| Crystal | Symmetry | Theory | Predicted optical absorption onset relative to E$_{g}$ [eV] |
|---|---|---|---|
| Br$_{8}$F$_{2}$Fr$_{4}$I$_{2}$PdTe | I4/mmm, No. 139 | ML-r²SCAN+rVV10 shifted to the HSE06 gap | 0.419 |
| KPuCuBi2S6 | Cc | ML-r²SCAN+rVV10 shifted to the HSE06 gap | 0.126 |
| Cs8PaAl4F25 | P-1 | ML-r²SCAN shifted to the HSE06 gap | 0.421 |
| AlHfO$_{5}$Y | Pbam, No. 55 | ML-r²SCAN shifted to the HSE06 gap | 0.474 |